Surrogate-model predictions.

ML-HSE06 gives NH4RuAs3S6 (space group P2_1) an electronic part of the relative permittivity (ε_el) of 5.79.
ML-r2SCAN gives ordered Ni7Cd0.5Zn0.5O8 (space group P2_1/c) a high-frequency dielectric constant ε_∞ (r2SCAN) of 5.53.
ML-r2SCAN gives B9At5C3F10 (space group P-4) a high-frequency dielectric constant ε_∞ (r2SCAN) of 3.34.
ML-r2SCAN gives SrCa5S6 (space group C2/m) an electronic part of the relative permittivity (ε_el) of 4.53.
ML-HSE06, on the structure from r²SCAN+U predicts that Ca2AlNbO6 (space group Pbam) has an electronic part of the relative permittivity (ε_el) of 3.97.
ML-r2SCAN gives BaMg7Ta7SbO20 (space group Cc) a high-frequency dielectric constant ε_∞ (r2SCAN) of 6.16.
ML-HSE06 gives Ba2AuRuO6 (space group C2/m) an electronic part of the relative permittivity (ε_el) of 6.02.
ML-HSE06 gives YP3O9 (space group Cc) an electronic part of the relative permittivity (ε_el) of 2.35.
ML-r²SCAN+U and HSE06 gives CoGaO3 (space group P-1) an electronic part of the relative permittivity (ε_el) of 4.97.
ML-HSE06 gives Ba2LaSc3O8 (space group P4_2bc) an electronic part of the relative permittivity (ε_el) of 4.06.
ML-HSE06 gives Y2Zn4HfO4S5 (space group P-4m2) an electronic part of the relative permittivity (ε_el) of 5.00.
ML-HSE06 gives Ir2Pt3P10 (space group Pc) an electronic part of the relative permittivity (ε_el) of 15.6.
ML-r2SCAN gives MgAl3AsSe4 (space group R3m) an electronic part of the relative permittivity (ε_el) of 5.49.
ML-HSE06 predicts that Y2VSe4 (space group Cm) has an electronic part of the relative permittivity (ε_el) of 7.15.
ML-r2SCAN gives La(IO3)3 (space group Cc) an electronic part of the relative permittivity (ε_el) of 3.73.
ML-r2SCAN predicts that Ge(NH2)2F2 (space group C2/m) has a high-frequency dielectric constant ε_∞ (r2SCAN) of 2.60.
ML-HSE06 gives AlAsS3 (space group R3m) an electronic part of the relative permittivity (ε_el) of 8.4.
ML-r2SCAN gives Ag2B2IrC8N7 (space group Fdd2) a high-frequency dielectric constant ε_∞ (r2SCAN) of 3.26.
ML-r2SCAN predicts that KCrZrS4 (space group P2/m) has a high-frequency dielectric constant ε_∞ (r2SCAN) of 6.33.
ML-r2SCAN gives RaSr3UMo2O10 (space group P21/c) an electronic part of the relative permittivity (ε_el) of 5.62.
ML-HSE06 gives ordered Sr0.5Ca0.5Bi6P4O20 (space group P-1) an electronic part of the relative permittivity (ε_el) of 4.06.
ML-HSE06 gives NaLiCoO3 (space group C2/c) an electronic part of the relative permittivity (ε_el) of 4.72.
ML-r2SCAN gives GaInO3 (space group P2_12_12) an electronic part of the relative permittivity (ε_el) of 4.21.
ML-HSE06 gives InCo2N3 (space group Cmc2_1) an electronic part of the relative permittivity (ε_el) of 9.8.
ML-r2SCAN predicts that Ba3W2O9 (space group R-3c) has an electronic part of the relative permittivity (ε_el) of 3.92.
ML-HSE06 predicts that LiBe2AlTe4 (space group Pc) has an electronic part of the relative permittivity (ε_el) of 6.28.
ML-r2SCAN predicts that LuScO3 (space group Pnma) has a high-frequency dielectric constant ε_∞ (r2SCAN) of 4.37.
ML-r2SCAN predicts that Ta9NO25 (space group P4/nmm) has an electronic part of the relative permittivity (ε_el) of 4.72.
ML-HSE06 predicts that CaHfSi2O7 (space group C2) has an electronic part of the relative permittivity (ε_el) of 2.98.
ML-r²SCAN+U and HSE06 predicts that CoTi2O2(PO4)2 (space group P2_1/c) has an electronic part of the relative permittivity (ε_el) of 3.64.
ML-r²SCANh predicts that In17Al6SbO36 (space group P1) has an electronic part of the relative permittivity (ε_el) of 4.05.
ML-r2SCAN gives ScNbCo2Bi2 (space group Pmn2_1) an electronic part of the relative permittivity (ε_el) of 21.2.